- AlS3Sr2 [#12], neutral S-site vacancy (VS), sulfur chemical potential at its upper limit: ML-r2SCAN+rVV10 energy of formation 4.45 eV